ML-HSE06 predicts that Mg4Zr3O10 in C2 (remark: without LO-TO splitting) has a top zone-centre optical mode of 718 cm-1.
ML-r2SCAN gives MgSc2In3IrPd in C222 a ħω_p of 3.5 eV.
an ML model of a dielectric-dependent hybrid + SOC gives the interface of β-Al0.5In0.25Ga1.25O3 with β-AlGaO3, (010) orientation, at the in-plane lattice constant of β-In0.25Ga1.75O3 (remark: this method failed a lab check) an E_c(β-AlGaO3) - E_c(β-Al0.5In0.25Ga1.25O3) of 0.8 eV.
an ML model of a dielectric-dependent hybrid + SOC gives the interface of K0.5Ag0.5TaO3 with NaSbO3, (001) orientation, at the in-plane lattice constant of LSAT (remark: this method failed a lab check) an E_c(NaSbO3) - E_c(K0.5Ag0.5TaO3) of -1.0 eV.